amorphous Hf49Ta34Al17 oxide | ML-r²SCAN+rVV10 (remark: a learned potential made the glass) | material density: 8.07 g/cm^3
glassy Y₂₂.₇Zr₁₆.₄O₄₈.₇N₁₂.₂ | ML-r²SCAN+rVV10 (remark: a learned potential made the glass) | material density: 5.24 g/cm^3
glassy Si₂₉.₁Ga₁₀.₈O₃₁.₉N₂₈.₃ | ML-r²SCAN+rVV10 (remark: a learned potential made the glass) | material density: 3.28 g/cm^3
amorphous In62Ba38 oxide | ML-r²SCAN+rVV10 (remark: a learned potential made the glass) | material density: 6.16 g/cm^3
amorphous Zn65Co25Se10 oxide | ML-r²SCAN+rVV10 (remark: a learned potential made the glass) | material density: 5.42 g/cm^3
amorphous Sb63As10Se27 | ML-r²SCAN+rVV10 (remark: a learned potential made the glass) | material density: 5.78 g/cm^3
glassy cobalt-silicon-boron (55 at.% Co, 19 at.% Si and 26 at.% B) | ML-r2SCAN (remark: a learned potential made the glass) | material density: 7.18 g/cm^3
glassy Hf-Nb-La-W-O (cation ratio Hf:Nb:La:W = 72:11:10:7) | ML-r²SCAN+rVV10 (remark: a learned potential made the glass) | material density: 8.23 g/cm^3
amorphous La46Ti36Pb9Bi9 oxide | ML-r²SCAN+rVV10 (remark: a learned potential made the glass) | material density: 6.04 g/cm^3
glassy titanium-germanium-phosphorus-selenium (16 at.% Ti, 16 at.% Ge, 9 at.% P and 59 at.% Se) | ML-r²SCAN+rVV10 (remark: a learned potential made the glass) | material density: 4.17 g/cm^3
melt-quenched amorphous tungsten-iridium-iron (64 at.% W, 24 at.% Ir and 12 at.% Fe) | ML-r2SCAN (remark: a learned potential made the glass) | material density: 16.65 g/cm^3
glassy Al-Zn-Si-O (cation ratio Al:Zn:Si = 59:22:19) | ML-r²SCAN+rVV10 (remark: a learned potential made the glass) | material density: 3.38 g/cm^3
glassy IGZO (In:Ga:Zn = 39:37:24) | ML-r²SCAN+rVV10 (remark: a learned potential made the glass) | material density: 6.02 g/cm^3
melt-quenched amorphous tantalum-aluminum-niobium (75 at.% Ta, 13 at.% Al and 12 at.% Nb) | ML-r2SCAN (remark: a learned potential made the glass) | material density: 13.88 g/cm^3
glassy La/B-doped SiO₂ (8 cation % La and 6 cation % B) | ML-r²SCAN+rVV10 (remark: a learned potential made the glass) | material density: 2.56 g/cm^3
amorphous Ge15Sb10Te35Se40 | ML-r²SCAN+rVV10 (remark: a learned potential made the glass) | material density: 5.00 g/cm^3
glassy In-Sn-W-Ge-O (cation ratio In:Sn:W:Ge = 40:39:12:9) | ML-r²SCAN+rVV10 (remark: a learned potential made the glass) | material density: 6.58 g/cm^3
amorphous Sn66W18Zr16 oxide | ML-r²SCAN+rVV10 (remark: a learned potential made the glass) | material density: 6.39 g/cm^3
glassy gallium-sulfur (22 at.% Ga and 78 at.% S) | ML-r²SCAN+rVV10 (remark: a learned potential made the glass) | material density: 2.62 g/cm^3
glassy Al-Zn-Si-In-O (cation ratio Al:Zn:Si:In = 37:25:22:16) | ML-r²SCAN+rVV10 (remark: a learned potential made the glass) | material density: 4.09 g/cm^3
glassy germanium-antimony-tellurium-selenium (35 at.% Ge, 14 at.% Sb, 23 at.% Te and 28 at.% Se) | ML-r²SCAN+rVV10 (remark: a learned potential made the glass) | material density: 5.26 g/cm^3
glassy Si-Ge-Mg-O (cation ratio Si:Ge:Mg = 45:31:24) | ML-r²SCAN+rVV10 (remark: a learned potential made the glass) | material density: 3.08 g/cm^3
melt-quenched amorphous iron-aluminum-boron (73 at.% Fe, 16 at.% Al and 11 at.% B) | ML-r2SCAN (remark: a learned potential made the glass) | material density: 6.66 g/cm^3
glassy germanium-arsenic-selenium (27 at.% Ge, 36 at.% As and 37 at.% Se) | ML-r²SCAN+rVV10 (remark: a learned potential made the glass) | material density: 4.61 g/cm^3
glassy cobalt-aluminum-niobium-tellurium (58 at.% Co, 22 at.% Al, 6 at.% Nb and 14 at.% Te) | ML-r2SCAN (remark: a learned potential made the glass) | material density: 7.16 g/cm^3
glassy In-Sn-Al-O (cation ratio In:Sn:Al = 43:32:25) | ML-r²SCAN+rVV10 (remark: a learned potential made the glass) | material density: 6.05 g/cm^3
glassy cobalt-boron-phosphorus (45 at.% Co, 20 at.% B and 35 at.% P) | ML-r2SCAN (remark: a learned potential made the glass) | material density: 6.09 g/cm^3
amorphous Y71Hf29 oxide | ML-r²SCAN+rVV10 (remark: a learned potential made the glass) | material density: 6.42 g/cm^3
amorphous Al45Hf43P12 oxide | ML-r²SCAN+rVV10 (remark: a learned potential made the glass) | material density: 6.04 g/cm^3
melt-quenched amorphous tantalum-tungsten-boron (77 at.% Ta, 6 at.% W and 17 at.% B) | ML-r2SCAN (remark: a learned potential made the glass) | material density: 15.55 g/cm^3
glassy Na-Si-O (cation ratio Na:Si = 55:45) | ML-r²SCAN+rVV10 (remark: a learned potential made the glass) | material density: 2.47 g/cm^3
glassy lanthanum-antimony-sulfur (9 at.% La, 24 at.% Sb and 67 at.% S) | ML-r²SCAN+rVV10 (remark: a learned potential made the glass) | material density: 3.88 g/cm^3